Provenance: each value below was estimated by a machine-learned model emulating the named method, and none was calculated or measured. Some random noise has been added.

Method: surrogate r2SCAN+rVV10; property: relaxed separation work; structure: β-silicon nitride-structured Si3N4(0001) coated with Rh(001), with 0.60 ML of nitrogen at the boundary (remark: this method failed its lab check); value: 2.06 J/m2.
Modelling the Re(0001)/MoO2(-101) interface after the addition of 9.9 atoms/nm² of nitrogen (remark: this method has passed no lab check, and failed one on pairs that react) with surrogate r2SCAN+rVV10, one finds that the relaxed separation work (lower of the values for leaving the impurity on the film or on the substrate) is about 0.91 J/m2.
With surrogate r2SCAN+rVV10, the work of adhesion (energy per area to part the interface into relaxed surfaces, leaving the impurity where the energy is lower) for Au(111) on Si-terminated La2SiO5(010) with 1 ML of aluminum trapped beneath the film (remark: this method failed a lab check: a work of adhesion's change between two substrates) is about 1.1 J/m2.
The value we adopt for the surrogate DFT (r2SCAN) relaxed work of separation of Cr(110) deposited over titanium impurities at 1.1e15 cm⁻² on Ta2C(0001) (remark: not checked against measurements) is 4.5 J/m2.
For reference, the surrogate DFT (r2SCAN) relaxed adhesion energy (work per area to split the interface, minimized over which surface keeps the impurity) for a film of Bi(0001) on OsB2(110) with 5.2e14 fluorine atoms per square centimetre at the interface (remark: not checked against measurements) is 0.42 J/m2.
The separation energy per unit area (after relaxation, impurity kept on the side that minimizes the energy) obtained with surrogate DFT (r2SCAN) for the W(110)/WO2(111) interface with 9.1e14 atoms/cm² of titanium (remark: not checked against measurements) is about 3.1 J/m2.
Based on surrogate r2SCAN+rVV10, the relaxed work of separation for Cu(001) deposited over 4.6 atoms/nm² of chlorine on VSi-terminated V3Si(001) (remark: this method has passed no lab check, and failed one on pairs that react) is estimated at 0.5 J/m2.
The entry for the K(110)/N-terminated Ta2N(0001) boundary decorated with zirconium at 12.4 atoms per nm² (remark: this method has passed no lab check, and failed one on pairs that react) records the surrogate r2SCAN+rVV10 relaxed interfacial work of separation as 0.92 J/m2.
For Sc(0001) in contact with bixbyite-structured In2O3(110) across an interface containing sulfur at 0.40 monolayer coverage (remark: this method failed a lab check: a work of adhesion's change between two substrates), the relaxed separation work (lower of the values for leaving the impurity on the film or on the substrate) expected from surrogate r2SCAN+rVV10 is 5.25 J/m2.
For the Ir(001)/RuB2(110) junction incorporating 4.6 chlorine atoms per square nanometre (remark: this method has passed no lab check, and failed one on pairs that react), the surrogate r2SCAN+rVV10 relaxed adhesion energy (work per area to split the interface, minimized over which surface keeps the impurity) is 1.0 J/m2.
The short answer is that the surrogate DFT (r2SCAN) work of adhesion (energy per area to part the interface into relaxed surfaces, leaving the impurity where the energy is lower) for an interface holding 2.4 atoms/nm² of nitrogen between Pd(111) and α-cristobalite-structured SiO2(101) (remark: not checked against measurements) is about 0.17 J/m2.
Result for the Cr(110)/α-cristobalite-structured SiO2(111) boundary decorated with a sheet density of 1.9e14 silicon atoms per cm² (remark: not checked against measurements), surrogate DFT (r2SCAN) level, work of adhesion (energy per area to part the interface into relaxed surfaces, leaving the impurity where the energy is lower): about 0.8 J/m2.
Note on a film of Nb(110) on Si-terminated La2SiO5(010) with carbon at 0.38 monolayer coverage at the interface (remark: this method failed a lab check: a work of adhesion's change between two substrates): work of separation (relaxed, with the impurity staying on whichever surface gives the lower energy) with surrogate r2SCAN+rVV10 is about 1.0 J/m2.
Turning to TiAl(101) on TaN-terminated Ta2N(11-21) with nitrogen at a coverage of 1/4 ML between them (remark: not checked against measurements), the surrogate DFT (r2SCAN) film-substrate work of separation (including relaxation, with the impurity remaining on the surface where it is more stable) amounts to about 2.7 J/m2.
The surrogate DFT (r2SCAN) result for the relaxed work of separation of a layer of Pd(111) on a substrate of polar orthorhombic hafnia-structured HfO2(210) with carbon at a coverage of 1/3 ML sandwiched between them (remark: not checked against measurements) is 0.7 J/m2.
If you need the work of separation after relaxation for the Cu(001)/MgB2(10-11) stack with 9.9 atoms of sulfur per square nanometre between the layers (remark: not checked against measurements), surrogate DFT (r2SCAN) gives about 1.5 J/m2.
With surrogate r2SCAN+rVV10, the impurity-modified work of separation for a film of Bi(0001) on V-terminated V2AlC(0001) with 1.4e15 phosphorus atoms per square centimetre at the interface (remark: this method has passed no lab check, and failed one on pairs that react) is 0.44 J/m2.
